| formula | symmetry | theory | C$_{abs}$/V of a small sphere in water (700–1350 nm) [μm²/μm³] |
|---|---|---|---|
| Mg6Fe3Ru2Rh | Cm | ML-r²SCAN | 4.35 |
| NbHfMo$_{14}$ | R3m | ML-r²SCAN | 3.74 |